Estimates for ideal, clean interfaces

Within estimated r2SCAN+rVV10, P-6m2 MoP(10-11) on P-3m1 MgO2H2(0001) (remark: this method failed a lab check: work of separation) is found to have an ideal work of separation (W_sep) of 0.52 J/m^2. ScTe(10-11) (P63/mmc) deposited on VTc(100) (Pm-3m) was studied in estimated r2SCAN+rVV10, where its ideal work of separation (W_sep) equals 3.73 J/m^2. Cu3Au(111) on Nb2O5(111) was studied in estimated r2SCAN+rVV10 (remark: this method failed a lab check: a work of adhesion's change between two substrates), where its separation work equals 0.89 J/m^2. Within estimated r2SCAN+rVV10, C2/m Ga2O3(100) on Fmmm Rb2P3(111) is found to have an ideal work of separation (W_sep) of 0.67 J/m^2. CoAl(110) on diamond-structured C(001) was studied in estimated r2SCAN+rVV10 (remark: this method failed its lab check), where its separation work equals 3.11 J/m^2. CuZn(110) on WC-terminated W2C(110) was studied in estimated r2SCAN+rVV10 (remark: this method has passed no lab check, and failed one on pairs that react), where its separation work equals 3.2 J/m^2. Within estimated r2SCAN+rVV10, NiAs(10-10) (P63/mmc) deposited on Th(111) (Fm-3m) is found to have an ideal work of separation (W_sep) of 3.12 J/m^2. SiO2(100) (P41212) deposited on BeS(110) (F-43m) was studied in estimated r2SCAN+rVV10, where its ideal work of separation (W_sep) equals 2.14 J/m^2. Within estimated r2SCAN+rVV10, PdGe(011) (Pnma) deposited on LaZn(100) (Pm-3m) is found to have an ideal work of separation (W_sep) of 2.78 J/m^2. NdTe(100) (Fm-3m) deposited on CoPt(101) (P4/mmm) was studied in estimated r2SCAN+rVV10, where its ideal work of separation (W_sep) equals 2.27 J/m^2. MgB9N(0001) (R-3m) deposited on BaMg2Sb2(0001) (P-3m1) was studied in estimated r2SCAN+rVV10, where its ideal work of separation (W_sep) equals 1.03 J/m^2. Within estimated r2SCAN+rVV10, Ni2B(110) (I4/mcm) deposited on LiPb(01-12) (R-3m) is found to have an ideal work of separation (W_sep) of 2.44 J/m^2.